ML-r2SCAN+rVV10 predicts that Tl$_{10}$H$_6$N$_2$O$_4$S in P-1 has an electron effective mass m* of 0.42 mₑ.
ML-r2SCAN+rVV10 predicts that Sn4Se3Te in Pm (temperature: 300) has a lattice contribution to the thermal conductivity at 300 K (directional average, single isotope per element, r2SCAN + BTE) of 1.35 W m-1 K-1.